Machine-learning estimates for possibly hypothetical materials (not calculations).

According to ML-r2SCAN meta-GGA, YRu2Al10 (Cmcm) has a ΔEf of -0.56 eV per atom. According to ML-r2SCAN meta-GGA, AlAg6Pt6Au3 (P2/m) has a ΔEf of -0.19 eV per atom. At the ML-r2SCAN+rVV10 level, RbTcBiCl7 (Pbcn) shows a ΔEf of -1.36 eV per atom. At the ML-r2SCAN meta-GGA level, K2Li3LuSn2F16 (P-3) shows a ΔEf of -3.25 eV per atom.